These calculated values have been blurred a little, so none is exact

We ran approximate HSE on an In_Hf-S_O pair in monoclinic HfO2 (P21/c, No. 14) (remark: a level of In_Hf–S_O may be missing) and found that its association energy (In_Hf[-] + S_O[4+] → (In_Hf–S_O)[3+], energy cost of separating the pair) is 1.81 eV. When Ta on Hf's site next to Y on Hf's site in HfZrO4 (Pc) (an ordered alloy) is calculated with approximate HSE (remark: some electrons of Ta_Hf–Y_Hf(-4) may be the host's own), the Ec − ε(-/4-) is 0.21 eV. We ran approximate HSE on a Fe_Ga-Mg_Ga pair in monoclinic Ga2O3 and found that its association energy (Fermi energy at mid-gap, energy cost of separating the pair) is 0.5 eV. When Si on Ga's site next to a vacancy of In in InGaZnO4 (P2/m) (an ordered alloy) is calculated with approximate HSE (remark: Si_Ga–v_In can rearrange into a lower defect), the ε(-/2-) − Ev is 1.54 eV. We ran approximate HSE on an O_i-O_i pair in m-O2Zr (remark: O_i–O_i(0) is lower with its parts further apart) and found that its association energy (neutral defects, energy cost of separating the pair) is 0.84 eV. We ran approximate HSE on Hf on Al's site next to N on O's site in theta-Al2O3 (C2/m) and found that its ε(-/2-) − Ev is 6.34 eV. When a Hf_La-N_O pair in hexagonal La2O3 is calculated with approximate HSE (remark: a level of Hf_La–N_O(-1) may be missing), the ε(0/-) − Ev is 4.82 eV. When a C_N-Zn_Al pair in w-AlN is calculated with approximate HSE (remark: C_N–Zn_Al(+3) has rearranged away from the named sites), the ε(3+/0) − Ev is 1.22 eV. We ran approximate HSE on Fe_i migration in diamond-cubic Si (charge state +1, unpaired electrons: 3) (remark: The lowest form's or the saddle's largest moves, in the smaller cell and then in HSE06, add up to over 0.8 Å, so HSE06's value is less sure) and found that its migration barrier for 3D diffusion is 0.58 eV. We ran approximate HSE on a F_O-In_Zn pair in wurtzite OZn (P63mc, No. 186) and found that its association energy (neutral defects, energy cost of separating the pair) is -0.47 eV. We ran approximate HSE on a P_Si-P_Si pair in zincblende GeSi (ordered alloy structure) (remark: P_Si–P_Si(+2) can rearrange into a lower defect; P_Si–P_Si can rearrange into a lower defect; P_Si(+1) can rearrange into a lower defect) and found that its association energy (P_Si[+] + P_Si[+] → (P_Si–P_Si)[2+], energy cost of separating the pair) is -0.27 eV. We ran approximate HSE on an As_Si-Be_Si pair in 4H-CSi (remark: at or just beyond a band edge in HSE06) and found that its Ec − ε(+/0) is 3.12 eV.